double-layer Ca₂N; ML-r2SCAN+rVV10 (remark: this method failed a lab check); W_sep 0.504 J/m²